{"compound": "Er2PtCr3", "space_group": "R-3m", "method": "ML-r2SCAN, quasi-harmonic to first order", "mean linear thermal expansion coefficient at 300 K from r2SCAN [ppm/°C]": 12}
{"compound": "rhombohedral DyRbS2", "space_group": "No. 166", "system": "Mg_Dy", "method": "ML-r2SCAN+rVV10 with HSE06 band edges", "remark": "further charges may be stable; 4f levels left out", "(−1/0) defect level above the top of the valence band [eV]": 0.6}
{"compound": "Hf5Sn3/GaP (001) metal-semiconductor junction", "method": "ML-r2SCAN with HSE06 band edges", "remark": "this method failed a lab check", "Schottky barrier to the conduction band [eV]": 1.1}
{"compound": "orthorhombic ordered Li3In1.5Ga1.5Ir2", "space_group": "No. 65", "method": "ML-r2SCAN+rVV10", "shear modulus G [GPa]": 49}
{"compound": "monolayer WSe2 on Nb2CS2", "method": "ML-r2SCAN+rVV10", "unrelaxed work of separation W_sep [J m-2]": 0.4}
{"compound": "hexagonal Na2B10H10", "space_group": "No. 181", "method": "ML-HSE06", "ε_inf": 2.7}
{"compound": "Th3N4 (0001) covered by NaI (100)", "method": "ML-r2SCAN+rVV10", "remark": "this method failed a lab check", "interface separation energy [J m-2]": 0.4}
{"compound": "AgI (110) covered by NiF2 (100), fit 2", "method": "ML-r2SCAN+rVV10 with HSE06 band edges", "VBM of NiF2 relative to AgI [eV]": -2.7}
{"compound": "triclinic ordered Sb2Se2.25S0.75", "space_group": "No. 2", "system": "O_Sb", "method": "an ML model of the study of a defect (r2SCAN+rVV10, against HSE06's band edges)", "remark": "further charges may be stable", "defect formation energy at mid-gap under the most favorable growth conditions [eV]": 1.4}
{"compound": "Bi2Se3 (0001) covered by MgF2 (110)", "method": "ML-r2SCAN+rVV10 with HSE06 band edges", "VBM of MgF2 relative to Bi2Se3 [eV]": -5.5}
{"compound": "hexagonal Ga2Ca6As2Te5", "space_group": "No. 194", "system": "V_Te[0], under tellurium-rich conditions", "method": "ML-r2SCAN+rVV10", "E_form [eV]": 4.3}
{"compound": "cubic PbSn7Cl32", "space_group": "No. 229", "method": "ML-r2SCAN+rVV10", "bulk modulus B0 [GPa]": 14}
{"compound": "amorphous Sn0.54W0.46O1.008N0.968", "method": "ML-r2SCAN+rVV10", "remark": "a learned potential made the glass", "formation energy per atom [eV per atom]": -1.2}
{"compound": "SrBi2O4", "space_group": "C2/m", "system": "Sn on Bi's site", "method": "ML-HSE06", "remark": "further charges may be stable", "(−1/0) defect level above the top of the valence band [eV]": 2.1}
{"compound": "MgGe2O5", "space_group": "P-1", "system": "Au on Mg's site, in the growth that favours it most", "method": "ML-r2SCAN with HSE06 band edges", "remark": "further charges may be stable", "formation energy (EF = Eg/2) [eV]": 1.9}
{"compound": "orthorhombic PdTiGe", "space_group": "No. 62", "method": "ML-r²SCAN", "bulk resistivity at room temperature [uOhm cm]": 75}
{"compound": "trigonal ordered Cs0.5Li0.5SbS4", "space_group": "No. 156", "method": "ML-r2SCAN+rVV10", "mh [m_e]": 2.6}
{"compound": "monolayer SnO on Ta2Se", "method": "ML-r2SCAN+rVV10", "unrelaxed work of separation W_sep [J m-2]": 0.2}
{"compound": "amorphous Si20Te30Se50 (at.%)", "method": "ML-HSE06", "remark": "a learned potential made the glass", "estimated Eg excluding tail states [eV]": 2.0}
{"compound": "Li2ZnCl4", "space_group": "I-42m", "method": "ML-r2SCAN+rVV10", "estimated bandgap [eV]": 5.5}
{"compound": "Eu(SeO4)(OH)", "space_group": "P21/c", "method": "ML-r²SCAN", "remark": "without LO-TO splitting", "highest phonon wavenumber at q = 0 (without LO–TO splitting) [1/cm]": 3676}
{"compound": "trigonal Os4Ti5", "space_group": "No. 164", "method": "ML-r²SCAN", "plasma frequency [eV]": 3.8}
{"compound": "(10-14)-oriented trigonal AlCu3Y2 surface", "space_group": "No. 164", "method": "ML-r²SCAN", "work function Φ [eV]": 3.3}
{"compound": "MgCd7O8", "space_group": "Cm", "system": "Li on Mg's site", "method": "ML-r2SCAN with HSE06 band edges", "remark": "further charges may be stable", "(−1/0) defect level above the top of the valence band [eV]": 0.4}